Machine-learned estimates follow: all values approximate what the named method would give, and none is a calculation or measurement. Some random noise has been added.

If you need the interfacial segregation energy (energy at the preferred interface site, taking the semiconductor interior as zero) for one Au atom in an interstitial position at the interface of SiGe(110) with an overlayer of NiSi (MnP type) (remark: an idealized interface), estimated r2SCAN gives -2.4 eV.
Next is an interface between Zr5Si3 and Ge(110) containing H at an interstitial site (remark: an idealized interface), where estimated r2SCAN puts the segregation energy per dopant atom at -1.7 eV.
Note that the estimated r2SCAN segregation energy (minimum dopant energy over interface sites minus its energy within the semiconductor) for S occupying one Si site sitting between the Cr3Ge (A15) film and the SiGe(001) surface (remark: an idealized interface) is about -2.34 eV.
If estimated r2SCAN is used for an interstitial Zn atom at the W5Si3/Si(111) interface (remark: an idealized interface), the resulting dopant segregation energy (best interface site relative to the semiconductor interior, negative if the interface is preferred) is -1.9 eV.
With exchange and correlation described by estimated r2SCAN, the segregation energy per atom (most stable interface position minus a position inside the semiconductor) for AuGa (relaxed from COD 9008926) on Ge(110) with a single Si atom replacing Ge at the interface (remark: an idealized interface) is about -0.04 eV.
